## CeRuH5 (cerium ruthenium hydride) in Immm, (101) slab
ML-r²SCAN results
surface energy: 0.73 J/m2